Estimates, from a fitted model

For each compound: ML-estimated phononic thermal conductivity [W/(m K)]; ML-estimated volume per atom [Å^3]; ML-estimated Debye temperature [kelvins]; ML-estimated volume modulus [gigapascals]; ML-estimated melting temperature [kelvins]
Cu2Ga0.06Ge0.94Se3 2.13 21.7 240 47.7 986
FeZrSb 7.3 18.64 330 118 1739
NiRu₆Ti₂ 9.5 13.83 430 251 1914
AlBiTe₃ [R3̄] 0.79 32.4 160 31.0 954
PrLuTe3 1.51 31.8 190 51 1712
Cu₂Ga₀.₂₅Ge₀.₇₅Se₃ 2.25 21.6 250 57 1031
Ca₃HfAg₆Te₈ 0.417 27.7 170 40.6 1254
ErMg₂Ag₉Sb₂P₃₃ 1.95 20.1 330 67 1097
TaMnSi 12.3 13.82 420 198 2207
Ge₀.₈₉₁Sn₀.₀₉₉Cu₀.₀₂Te 1.22 27.8 210 35.1 800
SnTe₀.₉₂Se₀.₀₈ 1.80 31.4 200 38.5 997
Nb₀.₃₄Pd₀.₅₁RhSb 2.64 17.88 240 145 1420
KPCo₀.₀₅Mn₀.₉₅ 3.68 23.0 290 32.3 1264
NbGeRu2 6.8 14.37 400 258 2096
Tm₀.₀₅Mg₀.₉₅P₄ 4.44 19.67 430 56 1179
Sr₀.₉₄Ni₀.₉₆Fe₃.₀₄Sb₁₂.₀₈ [Im3̄] 1.41 23.0 270 84 1058
CuPtS2 10.5 17.61 260 101 1181
TiNb₂TeN₂O₃ 5.1 14.70 360 97 1643
LaAl₂SeI₇ 0.500 40.5 120 12.8 719
Cs₂ZnSnTe₄ [I4̄2m] 0.500 38.5 130 15.1 987
Gd₃Ge₅Bi₉Te₂Se₂₁ 0.484 27.0 180 43.7 1060
PbBi4Sc7 2.64 24.3 230 71 1856
Sr₃V₂Se₇ 0.98 25.4 200 43.2 1301
Ag₄P₂₁I 2.37 21.0 300 42.4 955
Ce₀.₉₁Os₀.₈Fe₃.₂Sb₁₁.₉₇ 1.49 22.5 290 93 1240
Hg4CoGa2Te8 0.58 30.5 160 38.0 882
KSnS3 1.74 26.5 210 21.9 895
Nb₀.₈CoSb₀.₉₄Sn₀.₀₆ 3.65 17.60 360 149 1616
CuIn₀.₄₂Al₀.₅₈Te₂ 4.21 28.1 210 48.2 1143
Sr2ZnP2 2.38 25.5 310 52 1559
Bi2Cd2Sr 1.10 31.5 150 38.8 878
TaSnPt [F4̄3m] 4.94 19.81 240 170 1781